At the ML-r²SCAN+U shifted to the HSE06 gap level, K2RbGd3Ni3Se9 (space group P-1, #2) shows a Δn(λ → ∞) of 0.32. According to ML-r²SCAN shifted to the HSE06 gap, RhSeF (space group P21/c) has a Δn(λ → ∞) of 0.63. At the ML-r²SCAN+U shifted to the HSE06 gap level, AlMo5H7NO14 (space group P-1, #2) shows a Δn(λ → ∞) of 0.172. According to ML-r²SCAN+rVV10 shifted to the HSE06 gap, Tl3La2BiO6 (space group C2/m, #12) has a Δn(λ → ∞) of 0.046. At the ML-r²SCAN+U shifted to the HSE06 gap level, MgCuP4O12 (space group P-3c1, #165) shows a Δn(λ → ∞) of 0.043. According to ML-r²SCAN+rVV10 shifted to the HSE06 gap, AsTeMg (space group P21/c) has a Δn(λ → ∞) of 0.34. At the ML-r²SCAN+rVV10 shifted to the HSE06 gap level, Ba(CH3)2Se2 (space group P-1, #2) shows a Δn(λ → ∞) of 0.191. According to ML-r²SCAN+rVV10 shifted to the HSE06 gap, ordered Li0.5Na0.5CaCl3 (space group R3, #146) has a Δn(λ → ∞) of 0.0048. According to ML-r²SCAN+rVV10 shifted to the HSE06 gap, argyrodite Ag8GeS6 has a Δn(λ → ∞) of 0.030. At the ML-r²SCAN shifted to the HSE06 gap level, NaAg2LuF8 (space group I422) shows a Δn(λ → ∞) of 0.129. According to ML-r²SCAN+rVV10 shifted to the HSE06 gap, Cs3BiCl6 (space group P21/c) has a Δn(λ → ∞) of 0.0059. At the ML-r²SCAN shifted to the HSE06 gap level, RbK2TbV2O8 (space group P-3m1, #164) shows a Δn(λ → ∞) of 0.043.